# Estimates from a network trained on simulations for real and hypothetical materials

Task: estimate the ML-r2SCAN+rVV10 shifted to the HSE06 gap result for Fr2Si2SnI8F6 in C2/m.
Answer: direct optical absorption coefficient α at λ = 589 nm 0.2 per μm

Q: What does ML-r²SCAN give for Mn4GeP in P4/mcc?
A: The ε2^inter(1.5 eV) is 24.3.

Q: What does ML-r²SCAN give for Ca3Pt3Zn in Cmcm?
A: The ħω_p (max) is 4.27 eV.

Q: What does ML-r2SCAN shifted to the HSE06 gap give for BiAuO2 in P6_3/mmc?
A: The direct-transition absorption onset at α = 1 × 10⁴ cm⁻¹ is 3.05 eV.

Task: estimate the ML-r²SCAN result for the (101) face of AgFeSe2 in I-42d.
Answer: height of occupied surface states above the valence-band maximum (VBM) 0.217 eV

Task: estimate the ML-r²SCAN result for strontium magnesium disilicate (Sr2MgSi2O7) in C2/c (300 K).
Answer: heat-capacity-weighted anharmonic phonon linewidth as a percentage of frequency 2.24

Q: What does ML-r2SCAN+rVV10 give for CsMnThS3 in Cmcm?
A: The root-mean-square Fermi velocity is 3.17 ×10⁵ m/s.

Q: What does ML-r2SCAN+U shifted to the HSE06 gap give for Mg2VWO6 in P21/c?
A: The ideal PCE at 0.5 μm absorber thickness (direct transitions only) is 24.5 %.